These calculated values have been blurred a little, so none is exact

We ran approximate HSE on a pair made of substitutional Al and substitutional Al (Al_Si–Al_Si) in Si and found that its binding energy (positive if they attract) (Al_Si(-1) + Al_Si(-1) + 2 h⁺ → Al_Si–Al_Si(0)) is 0.63 eV.

We ran approximate HSE on a pair made of a La substitutional on Al and a Si substitutional on Al (La_Al–Si_Al) in α-Al2O3 and found that its binding energy (positive if they attract) (Fermi level at the valence band's top) is -0.85 eV.

We ran approximate HSE on a pair made of a F substitutional on O and a La substitutional on Hf (F_O–La_Hf) in ferroelectric orthorhombic HfO2 and found that its binding energy (positive if they attract) (F_O(-1) + La_Hf(-1) → F_O–La_Hf(-2)) is 0.46 eV.

When a pair made of a P substitutional on C and a vanadium substitutional on Si in 4H-SiC is calculated with approximate HSE, the binding energy (positive if they attract) (P_C(+1) + vanadium_Si(-1) → P_C–vanadium_Si(0)) is 0.89 eV.

We ran approximate HSE on a pair made of a Be substitutional on Ga and a Ga-on-As antisite (Be_Ga–Ga_As) in GaAs and found that its binding energy (positive if they attract) (Be_Ga(-1) + Ga_As(0) → Be_Ga–Ga_As(-1)) is 0.88 eV.

When a pair made of a Sc substitutional on Hf and an O vacancy (Sc_Hf–V_O) in ordered Hf0.5Zr0.5O2 (No. 7) (an ordered alloy) is calculated with approximate HSE, the binding energy (positive if they attract) (Fermi level at mid-gap) is 1.14 eV.

We ran approximate HSE on a pair made of a N substitutional on P and a Zn substitutional on Ga (N_P–Zn_Ga) in GaP and found that its binding energy (positive if they attract) (between neutral defects) is -0.21 eV.

We ran approximate HSE on Ga on Al's site next to a vacancy of N in wurtzite AlN (P63mc) and found that its binding energy (positive if they attract) (Ga_Al(0) + v_N(+3) → Ga_Al–v_N(+3)) is 0.04 eV.

When C on N's site next to Si on Ga's site in wurtzite GaN (P63mc) is calculated with approximate HSE, the binding energy (positive if they attract) (between neutral defects) is 3.67 eV.

When a pair made of a Cl substitutional on O and a Si substitutional on Ga (Cl_O–Si_Ga) in β-Ga2O3 is calculated with approximate HSE, the binding energy (positive if they attract) (Fermi level at the host's own trapped hole's level) is -0.81 eV.

When a pair made of a Sn substitutional on Si and an O vacancy (Sn_Si–V_O) in quartz (SiO2) (No. 154) is calculated with approximate HSE (remark: Sn_Si–v_O(+2) may not be converged), the binding energy (positive if they attract) (Sn_Si(0) + v_O(+2) → Sn_Si–v_O(+2)) is 0.84 eV.